| Crystal | Symmetry | System | Method | Result |
|---|---|---|---|---|
| TiMn$_2$TlPt$_2$O$_{12}$ | No. 166 | - | ML-r²SCAN+U | spin polarisation at the Fermi level 63 % |
| Ru-Cr-Mn compound Ru$_3$CrMn$_2$ | No. 156 | - | ML-r²SCAN | C12 120 GPa |
| Ni$_2$TiSi (nickel titanium silicide) | No. 62 | - | ML-r²SCAN | position of the reflectivity dip 509 nm |
| magnesium tungstate (MgWO$_4$) | No. 88 | evaluated at temperature T = 300 K | ML-r²SCAN | phonon thermal conductivity parallel to c 2.23 W/mK |